These calculated values have been blurred a little, so none is exact.

In this work, the n-type SBH for the Cu(001)–La2O3(0001) interface at the approximate r2SCAN+rVV10 with HSE06 band edges level is 2.16 eV.
The approximate r2SCAN+rVV10 with HSE06 band edges result for the n-type SBH of Sm(0001)/rhombohedral GeTe(11-20) (remark: this method failed a lab check: a barrier's change between two metals on one substrate; 4f levels left out) is about 0.66 eV.
Approximate r2SCAN+rVV10 with HSE06 band edges puts the n-type SBH for Pm-3m NdCd(100) on Pnma GeS(001) (remark: this method failed a lab check: a barrier's change between two metals on one substrate; 4f levels left out) at 0.19 eV.
For PtSi on Si(001), with segregated W (remark: this method failed its lab check), we find the approximate r2SCAN with HSE06 band edges n-type SBH to be 0.71 eV.
Our approximate r2SCAN with HSE06 band edges estimate of the n-type SBH for the β-Ga2O3(-201)–RuGa interface (remark: this method failed its lab check) is 0.06 eV.
Turning to Ir2P(111)/Be2C(111) (remark: this method failed a lab check: a barrier's change between two metals on one substrate), the approximate r2SCAN+rVV10 with HSE06 band edges n-type SBH amounts to 1.24 eV.
If approximate r2SCAN+rVV10 with HSE06 band edges is used for LaZn5(0001)/RhF3(01-12) (remark: this method failed a lab check: a barrier's change between two metals on one substrate), the resulting n-type SBH is 1.20 eV.
Based on approximate r2SCAN+rVV10 with HSE06 band edges, the n-type SBH for Nb2B3(010)/HfSiO4(100) (remark: this method failed a lab check: a barrier's change between two metals on one substrate) is estimated at 2.3 eV.
Note on YRh2 on diamond(001) (remark: this method failed its lab check): n-type SBH with approximate r2SCAN with HSE06 band edges is 3.93 eV.
With exchange and correlation described by approximate r2SCAN with HSE06 band edges, the n-type SBH for the ZnSe(110)–YTe interface (remark: this method failed its lab check) is about 0.34 eV.
